Machine-learning estimates, not calculations

ML-r2SCAN+rVV10 predicts that Pm-3m BaNbO3(100) on I4/mmm Na4OI2(001) (remark: this method failed a lab check: work of separation) has an ideal work of separation of 0.41 J/m^2.
ML-r2SCAN+rVV10 predicts that Ti2N(210)/TiAl3(101) has an ideal work of separation of 3.15 J/m^2.